Estimates for ideal, clean interfaces

According to ML-r²SCAN+rVV10, I-4 Ni3P(110) on Fm-3m Ir(111) has a separation work of 3.54 J/m².

According to ML-r²SCAN+rVV10, the hexagonal FeSn (10-10)/cubic AuZn (111) interface has a separation work of 2.03 J/m².

At the ML-r²SCAN+rVV10 level, the orthorhombic Ca2Ge (100)/trigonal SrMg2Bi2 (10-11) interface shows a separation work of 0.94 J/m².

According to ML-r²SCAN+rVV10, the Pd (111)/Na2O (110) interface (remark: this method failed a lab check: a work of adhesion's change between two substrates) has an ideal work of separation (W_sep) of 1.24 J/m².